Estimated by a model fitted to DFT

Within estimated HSE06, a Mn–vacancy defect pair (Mn(i)–v(Ca)) in fluorite calcium fluoride (remark: shallow levels aren't counted) is found to have a (-2/-1) double acceptor level above the valence band of 7.74 eV.

Within estimated HSE06, a N–F defect pair (N(i)–F(O)) in c-indium oxide (remark: shallow levels aren't counted) is found to have a (0/+2) transition level above the valence band of 1.53 eV.

An O–Ge defect pair (O(Si)–Ge(Si)) in diamond cubic silicon [Fd-3m] was studied in estimated HSE06 (remark: shallow levels aren't counted), where its (0/+1) donor level above the valence band equals 0.49 eV.

Within estimated HSE06, In on Al's site next to Sr on Al's site in wurtzite AlN [P63mc] (remark: shallow levels aren't counted) is found to have a (-1/0) acceptor level above the valence band of 1.26 eV.

A P–B defect pair (P(Mo)–B(Mo)) in 2H-molybdenum disulfide was studied in surrogate HSE06 (remark: shallow levels aren't counted), where its (-3/-2) triple acceptor level above the valence band equals 1.09 eV.

Within surrogate HSE06, a Sb–As defect pair (Sb(Si)–As(Si)) in β-silicon nitride (remark: shallow levels aren't counted) is found to have a (0/+2) transition level above the valence band of 2.71 eV.

Sc on Si's site next to interstitial N in 4H-SiC [P63mc] was studied in ML-estimated HSE06 (remark: shallow levels aren't counted), where its (-2/-1) double acceptor level above the valence band equals 2.47 eV.

Within ML-estimated HSE06, a Te–Ga defect pair (Te(O)–Ga(Be)) in wurtzite beryllium oxide (remark: shallow levels aren't counted) is found to have a (+1/+2) double donor level above the valence band of 1.46 eV.

A Sn–Ba defect pair (Sn(B)–Ba(B)) in h-boron nitride was studied in estimated HSE06 (remark: shallow levels aren't counted), where its (-1/0) acceptor level above the valence band equals 4.39 eV.

A vacancy of Al next to a vacancy of Al in α-Al2O3 [R-3c] was studied in ML-estimated HSE06 (remark: shallow levels aren't counted), where its (-6/-5) transition level above the valence band equals 2.99 eV.

Within estimated HSE06, a P–Ba defect pair (P(O)–Ba(Hf)) in m-hafnium oxide (remark: shallow levels aren't counted) is found to have a (-1/+1) transition level above the valence band of 2.95 eV.

Within ML-HSE06, a Fe–N defect pair (Fe(i)–N(O)) in m-zirconia (remark: shallow levels aren't counted) is found to have a (-1/0) acceptor level above the valence band of 4.02 eV.

A La–K defect pair (La(Hf)–K(Zr)) in ordered Hf0.5Zr0.5O2 [Pc] (long-range-ordered alloy) was studied in ML-predicted HSE06 (remark: shallow levels aren't counted), where its (0/+1) donor level above the valence band equals 0.65 eV.

An Y–Ag defect pair (Y(La)–Ag(La)) in hexagonal lanthanum oxide [P-3m1] was studied in estimated HSE06 (remark: shallow levels aren't counted), where its (0/+1) donor level above the valence band equals 0.66 eV.

A vacancy–Ta defect pair (v(As)–Ta(Ga)) in zinc blende gallium arsenide was studied in ML-estimated HSE06 (remark: shallow levels aren't counted), where its (+2/+3) triple donor level above the valence band equals 0.07 eV.

Within estimated HSE06, a K–Si defect pair (K(i)–Si(C)) in C (carbon) [Fd-3m] (remark: shallow levels aren't counted) is found to have a (-1/+1) transition level above the valence band of 5.27 eV.

Within ML-estimated HSE06, Be on Ti's site next to a vacancy of Sr in tetragonal SrTiO3 [I4/mcm] (remark: shallow levels aren't counted) is found to have a (-2/0) transition level above the valence band of 0.84 eV.

Within estimated HSE06, Ga on Zr's site next to P on Zr's site in ZrSiO4 [I41/amd] (remark: shallow levels aren't counted) is found to have a (0/+1) donor level above the valence band of 0.68 eV.

Mg on Sc's site next to W on Sc's site in cubic Sc2O3 [Ia-3] was studied in estimated HSE06 (remark: shallow levels aren't counted), where its (-1/0) acceptor level above the valence band equals 4.94 eV.

A S–In defect pair (S(O)–In(Si)) in sinoite (disilicon dinitride oxide) was studied in surrogate HSE06 (remark: shallow levels aren't counted), where its (+2/+3) triple donor level above the valence band equals 0.56 eV.

Within surrogate HSE06, a P–Cl defect pair (P(In)–Cl(P)) in zinc blende indium phosphide [F-43m] (remark: shallow levels aren't counted) is found to have a (+1/+2) double donor level above the valence band of 1.04 eV.

Within estimated HSE06, a vacancy–Sn defect pair (v(Si)–Sn(Ge)) in zinc blende Si0.5Ge0.5 (long-range-ordered alloy) (remark: shallow levels aren't counted) is found to have a (-1/0) acceptor level above the valence band of 0.44 eV.

A Mn–Ag defect pair (Mn(i)–Ag(Zn)) in wurtzite zinc oxide [P63mc] was studied in surrogate HSE06 (remark: shallow levels aren't counted), where its (+2/+3) triple donor level above the valence band equals 0.5 eV.

Within surrogate HSE06, vanadium in an interstitial position complexed with Li in an interstitial position in α-quartz silica [P3221] (remark: shallow levels aren't counted) is found to have a (-1/0) acceptor level above the valence band of 7.67 eV.